Estimated by a model fitted to DFT

crystal; method; remark; result
Fm-3m Au(100) on P6/mmm YSi2(10-11); surrogate r2SCAN+rVV10; -; interface separation energy 2.24 J/m2
body-centered cubic Li(110)/cubic RhSi(110) interface; surrogate r2SCAN+rVV10; -; interface separation energy 2.4 J/m2
cubic VFeSb(110)/tetragonal Pb2ZrTiO6(100) [perovskite (110)] interface; surrogate r2SCAN+rVV10; -; interface separation energy 1.97 J/m2
cubic NaF(100)/tetragonal CaMoO4(001) interface; surrogate r2SCAN+rVV10; -; interface separation energy 0.37 J/m2
tetragonal Hf2Si(211)/monoclinic TaSb2(20-1) interface; surrogate r2SCAN+rVV10; -; interface separation energy 2.32 J/m2
trigonal CaMg2N2(0001)/cubic RuTe2(111) interface; surrogate r2SCAN+rVV10; -; interface separation energy 0.95 J/m2
CsCl-type TbMg(100)/β-Zr2N2S(0001) interface; surrogate r2SCAN+rVV10; this method failed a lab check: work of separation; interface separation energy 2.57 J/m2
R-3 Ba2BiSbO6(01-12) on P63/mmc InGaO3(11-20); surrogate r2SCAN+rVV10; -; interface separation energy 1.49 J/m2
Pd(111)/Re-terminated ReB2(0001) interface; surrogate r2SCAN+rVV10; this method has passed no lab check, and failed one on pairs that react; work of interfacial separation per unit area 4.95 J/m2
hexagonal Mg(10-11)/tetragonal Ti5Te4(100) interface; surrogate r2SCAN+rVV10; -; interface separation energy 0.58 J/m2
tetragonal Nb3B2(100)/orthorhombic CaTi2O4(001) interface; surrogate r2SCAN+rVV10; -; interface separation energy 2.03 J/m2
Fm-3m HfB12(100) on F-43m ZnS(100); surrogate r2SCAN+rVV10; this method failed a lab check: work of separation; interface separation energy 1.57 J/m2
orthorhombic Nb3B4(101)/cubic CoAl(100) interface; surrogate r2SCAN+rVV10; -; interface separation energy 5.89 J/m2
rhombohedral GeSb2Te4(0001)/hexagonal SrAgP(0001) interface; surrogate r2SCAN+rVV10; -; interface separation energy 0.92 J/m2
tetragonal Pt3Ge(112)/full-Heusler Co2FeAl(110) interface; surrogate r2SCAN+rVV10; -; interface separation energy 3.74 J/m2
tetragonal SrHCl(001)/spinel ZnRh2O4(100) interface; surrogate r2SCAN+rVV10; -; interface separation energy 1.22 J/m2